crystal & symmetry & case & functional & result \\
\hline
a-Si-Ti-Al-Ta-O (cation ratio Si:Ti:Al:Ta = 47:24:21:8) & - & - & an ML model of a learned potential & mass density 3.0 g/cm3 \\
Al & P6_3/mmc, #194 & isolated Ga solute atom & ML-r2SCAN meta-GGA & ΔH_sol (elemental solute reference) 0.4 eV \\